Surrogate-model predictions

## α-Al2O3, complex of an interstitial K atom and Ca on the Al sublattice at nearest-neighbour separation
ML-HSE06 results
binding energy of the neutral pair: 7.71 eV

## bixbyite Y2O3, substitutional zinc on the yttrium sublattice next to a missing oxygen atom
surrogate HSE06 results
neutral complex dissociation energy: 4.13 eV

## β-Si3N4, Hf_Si-Zr_Si complex
ML-estimated HSE06 results
binding energy associated with Hf_Si(-1) + Zr_Si(-1) → Hf_Si–Zr_Si(-2): 0.43 eV

## hexagonal BN, C occupying one B site as a nearest neighbour of Ni substituting for B
surrogate HSE06 results
pair binding energy for a Fermi level at mid-gap: 1.54 eV

## bixbyite Sc2O3, Pt on interstitial sites in the 0 charge state
ML-predicted r2SCAN results
hopping barrier for long-range diffusion: 1.5 eV

## 3C-SiC, nearest-neighbour pair of one Mg atom in place of a host C atom and one Ni atom in place of a host Si atom
estimated HSE06 results
energy lowering upon pairing, Mg_C(+1) + Ni_Si(0) → Mg_C–Ni_Si(+1): 2.72 eV

## hafnon, HfSiO4, substitutional Ti on the Si site next to Be occupying one Si site
surrogate HSE06 results
binding energy (positive if they attract) (Be_Si(-2) + Ti_Si(0) → Be_Si–Ti_Si(-2)): 0.23 eV

## NiSi2, N_Ni–V_Ni pair, fluorite-type
surrogate r2SCAN results
migration barrier: 2.61 eV